Predictions of a model fitted to DFT for known or invented materials (not first-principles results)

| Crystal | Symmetry | Case | Functional | Remark | Result |
|---|---|---|---|---|---|
| orthorhombic CaF2 | - | Y incorporated on the Ca sublattice | ML-HSE06 hybrid DFT | further charges may be stable | E(-/0) - E_VBM 9.0 eV |
| monoclinic AcAg2O10SbSiZn3 | C2/m | - | ML-r2SCAN+U and HSE06 | - | ε(0) 12 |
| tetragonal Ag5AlS4 | I-4 | - | ML-r2SCAN+rVV10 | - | hole effective mass 1.2 mₑ |
| 1L GaSe supported on Au(100) | - | - | ML-r2SCAN+rVV10 | - | unrelaxed work of separation W_sep 0.6 J/m^2 |